compound; space group; method; result
Sr(OH)Cl; P63mc; ML-HSE06; electronic permittivity 2.60
TbPO4; P6222; ML-r2SCAN; electronic permittivity by r2SCAN 2.86